Surrogate-model predictions

{"compound": "GdAlO3(001) covered by TiB2(10-11)", "method": "surrogate r²SCAN+rVV10", "remark": "this method failed a lab check: work of separation", "work of separation [J/m²]": 2.07}
{"compound": "body-centered cubic W(100) covered by PdSi(111)", "method": "surrogate r²SCAN+rVV10", "work of separation [J/m²]": 4.97}
{"compound": "Mg(0001) covered by HfGe2(010)", "method": "surrogate r²SCAN+rVV10", "work of separation [J/m²]": 1.96}
{"compound": "CuAl(001) covered by Y2C3(100)", "method": "surrogate r²SCAN+rVV10", "work of separation [J/m²]": 2.66}
{"compound": "Pnma NdScO3(101) on Pnma CsPbBr3(010)", "method": "surrogate r²SCAN+rVV10", "work of separation [J/m²]": 1.07}
{"compound": "SrCuAs(0001) covered by HfB2(0001)", "method": "surrogate r²SCAN+rVV10", "remark": "this method failed a lab check: work of separation", "work of separation [J/m²]": 1.46}
{"compound": "I4/mmm SnF4(001) on R-3m NaLuS2(0001)", "method": "surrogate r²SCAN+rVV10", "work of separation [J/m²]": 0.5}
{"compound": "P4/mmm PdHg(101) on Immm K2PtS2(001)", "method": "surrogate r²SCAN+rVV10", "remark": "this method failed a lab check: work of separation", "work of separation [J/m²]": 0.42}